Among its properties, Ca0.73Cd0.27O has an ML-estimated index of refraction of 1.99.
The material of interest, LiGaBr4, has an ML-estimated refractive index of 1.78.